These calculated values have been blurred a little, so none is exact

{"formula": "4H-silicon carbide", "case": "S incorporated on the C sublattice complexed with P incorporated on the Si sublattice", "xc": "approximate HSE06", "complex binding energy (P_Si[1+] + S_C[1+] -> (P_Si-S_C)[2+], positive if bound) [eV]": 0.36}
{"formula": "m-hafnia", "case": "Sr incorporated on the Hf sublattice complexed with S incorporated on the O sublattice", "xc": "approximate HSE06", "(2+/0) level relative to the valence band maximum [eV]": 1.7}